ML estimates for real and hypothetical materials (not calculations)

Calculations on the (100) surface of Rb3Fe(OH)6 (Pa-3) (from the bulk band edges) with ML-HSE06 yield an ionization potential (IP) of 5.0 eV. With ML-r2SCAN+U, we obtain for SrFeCr4O8 (Cm) (at 300 K) a lattice thermal conductivity without isotope scattering of 6 W/mK. Calculations on the (11-1) surface of MgSn2Sb2 (#5) with ML-r2SCAN+rVV10 yield an ionization potential (IP) of 4.5 eV. With ML-r2SCAN+rVV10, we obtain for magnesium(10-11) [P6_3/mmc] on top of copper aluminum oxide (10-10) [P6_3/mmc] (remark: this method failed a lab check) a work of separation per unit area of 1.0 J/m^2.